Estimated by a model fitted to DFT

Formula  Symmetry  System  Theory  Remark  Result
monoclinic HfO2  P21/c  tellurium on the oxygen site next to an extra, interstitial cobalt atom  ML-HSE06  shallow levels aren't counted  +1/0 thermodynamic level (from VBM) 4.06 eV
sapphire (Al2O3)  -  vacant O site directly beside one W atom in place of a host Al atom  ML-estimated HSE06  shallow levels aren't counted  E(+1/0) − E_VBM 5.09 eV
4H-SiC  -  nearest-neighbour configuration of the N-on-Si substitution and the Ti-on-Si substitution  estimated HSE06  shallow levels aren't counted  transition level above valence band (0/-1) 2.35 eV